Estimated by a model fitted to DFT

formula  method  remark  interface separation energy [J/m²]
wurtzite-derived Mg2PN3(100)/cubic Rb2O(111) interface  ML-estimated r²SCAN+rVV10  -  0.5
orthorhombic FeAl6(001)/monoclinic In2Ge2O7(010) interface  ML-estimated r²SCAN+rVV10  this method failed a lab check: work of separation  2.5
tetragonal FeF2(101)/orthorhombic GeSe(100) interface  ML-estimated r²SCAN+rVV10  -  0.4
3C-Ag(100)/full-Heusler Co2FeAl(110) interface  ML-estimated r²SCAN+rVV10  -  2.8
B2 NdHg(111)/hexagonal Mo2GaC(0001) interface  ML-estimated r²SCAN+rVV10  -  3.4
hexagonal Mo2GaC(0001)/cubic VH2(111) interface  ML-estimated r²SCAN+rVV10  -  5
orthorhombic SrBi2Ta2O9(100)/ilmenite-type CaSnO3(10-14) interface  ML-estimated r²SCAN+rVV10  -  1.6
rhombohedral Sr2NBr(10-14)/antifluorite Na2Te(111) interface  ML-estimated r²SCAN+rVV10  -  0.5